# Neural-network predictions for real and hypothetical materials

a-Si₀.₇₆Al₀.₂B₀.₀₄Ox by ML-r2SCAN (remark: a learned potential made the glass) → ε(0) 4.24
sodium cadmium telluride (Na₂CdTe₂) in Ibam, Pm-on-Cd substitution (Pm_Cd), growth conditions giving the lowest defect formation energy by ML-r2SCAN with HSE06 band edges (remark: further charges may be stable) → defect formation energy with EF halfway between the VBM and CBM 1.13 eV
amorphous In62Ti38 oxide by ML-r2SCAN with HSE06's shift (remark: a learned potential made the glass; this method failed a lab check) → estimated optical gap E_opt from Tauc extrapolation 3.55 eV
radium cerium platinum oxide (Ra₂CePtO₆) in Fm3̄m, (1 0 0) slab by ML-r2SCAN → specific surface energy 1.16 J/m^2
KCu2VS4 in Ama2, Cu on V's site by ML-r2SCAN with HSE06 band edges (remark: further charges may be stable) → ε(1-/0) − Ev 0.92 eV
Co₃Pd₄Si₁₃As in R3̄ by ML-r2SCAN → estimated band-gap energy 0.00 eV
Li₂AgSbS₄ in I4̄ by ML-r2SCAN+rVV10 → CBM effective mass 0.67 m_0
Ccce AuSn4(001) on I41/amd TbPO4(110) by ML-r2SCAN+rVV10 (remark: this method failed a lab check) → separation work 0.40 J/m^2